Q: What does ML-r2SCAN give for Ir₃Ti on amorphous ZrO₂ (remark: a learned potential made the glass)?
A: The unrelaxed W_sep is 2.7 J/m².

Q: What does ML-r2SCAN+rVV10 give for C₂H₁₁N₂O₄P (space group P2₁/c) (T = 300 K)?
A: The lattice thermal conductivity κ_pure of isotopically pure material is 1.8 W/m·K.

Q: What does ML-r2SCAN+rVV10 with HSE06 band edges give for monolayer SnS on In(001) (remark: this method failed a lab check)?
A: The n-type Schottky barrier height is 0.8 eV.

Task: estimate the ML-r2SCAN result for LiAsF₆ (space group R-3).
Answer: optical dielectric constant 2.0